Rough figures, taken from calculations and perturbed at random.

The approximate r2SCAN+rVV10 result for the work per unit area to separate the interface into two free surfaces of Fm-3m CoO(100) on I41/amd HfSiO4(110) is about 1.21 J/m².
The approximate HSE06 prediction for the binding energy (positive means attraction) for neutral defects of an aluminum atom occupying a silicon lattice site adjacent to a boron atom occupying a carbon lattice site (Al_{Si}–B_{C}) in 4H-silicon carbide is about 1.28 eV.
Estimated segregation energy from bulk Ge for Be_Ge at the GaAs/Ge(110) heterointerface (1.46×10¹⁴ atoms/cm²) (approximate HSE06): about -0.08 eV.
What does approximate r2SCAN+rVV10 with HSE06 band edges give for the VBO (Mo₀.₇₅W₀.₂₅Se₂ − PtS₂) of PtS2 on Mo0.75W0.25Se2 (remark: this method failed a lab check: barrier for holes)? 1.54 eV.
The value we adopt for the approximate HSE06 binding energy (positive means attraction) for E_F at the CBM of a beryllium atom occupying a gallium lattice site adjacent to a calcium atom occupying a gallium lattice site (Be_{Ga}–Ca_{Ga}) in β-gallium oxide is about 0.07 eV.
Within approximate HSE06+SOC, the segregation energy relative to the bulk for the B-doped a-Ti₀.₅₀Si₀.₅₀/Si contact (wide sample 6, dopant on Si site 2 in the film, next to 3 Ti + 3 Si) comes to about -1.34 eV.
For a fluorine atom occupying a nitrogen lattice site (F_{N}) in wurtzite gallium nitride, the metastable (+2/+1) CTL above the VBM at the approximate r2SCAN level of theory is about 1.9 eV.
We consider a fluorine atom occupying an oxygen lattice site adjacent to the lanthanum vacancy (F_{O}–V_{La}) in A-type lanthanum oxide (remark: the host may rearrange around F_O–v_La(+1); F_O–v_La can rearrange into a lower defect; the host may rearrange around v_La(0)), for which the approximate PBE0 binding energy (positive means attraction) for F_{O}• + V_{La}× -> (F_{O}-V_{La})• is about 0.25 eV.
Approximate HSE06 | La on Zr's site next to P on Si's site in ZrSiO4 (I41/amd) | metastable (0/-1) CTL below the CBM | 0.14 eV
In approximate r2SCAN, the metastable (-2/-3) CTL above the VBM associated with a carbon atom occupying an oxygen lattice site adjacent to a nitrogen atom occupying an oxygen lattice site (C_{O}–N_{O}) in polar orthorhombic hafnium oxide (#29) is 2.9 eV.
